ML-r2SCAN+rVV10 gives Cs2RbKAs2 (Ibam) a mh* of 1.71 mₑ.

ML-r2SCAN gives PrPS (Pnma) a mh* of 0.89 mₑ.

ML-r2SCAN+U predicts that Mg2 Ni3 S8 (C2/m, #12) has a mh* of 1.66 mₑ.

ML-r2SCAN gives Ba3 Ce1 Hf2 O9 (P-3m1, #164) a mh* of 1.88 mₑ.

ML-r2SCAN predicts that KSb(PO4)2 (R-3) has a mh* of 4.8 mₑ.

ML-r2SCAN+U gives Ca2MnMoO6 (P21/c) a mh* of 4.5 mₑ.

ML-r2SCAN+U predicts that Ca2 Nb2 Ni1 O8 (C2/c, #15) has a mh* of 4.3 mₑ.

ML-r2SCAN+U gives PuH2CP2O6 (C2/m) a mh* of 7.0 mₑ.

ML-r2SCAN+rVV10 predicts that calcium amidoborane (C2, #5) has a mh* of 1.77 mₑ.

ML-r2SCAN gives Ca1 Hg1 O12 V4 (Pbca, #61) a mh* of 9.4 mₑ.

ML-r2SCAN gives Mg4 O1 Sb2 (I4/mmm, #139) a mh* of 0.39 mₑ.

ML-r2SCAN+rVV10 gives Br1 Cl7 Na2 Os1 Pb1 (P-1, #2) a mh* of 5.2 mₑ.

ML-r2SCAN+U predicts that In1 O6 Sb1 Zn2 (R3, #146) has a mh* of 4.0 mₑ.

ML-r2SCAN+rVV10 predicts that Ba9Y6Sc4Sn6S30 (P2) has a mh* of 0.92 mₑ.

ML-r2SCAN predicts that Mg1 O18 Pb2 Sb6 (P21/c, #14) has a mh* of 3.6 mₑ.

ML-r2SCAN+U+rVV10 predicts that Cd2 Cl6 Cs1 Fr1 (Cm, #8) has a mh* of 1.93 mₑ.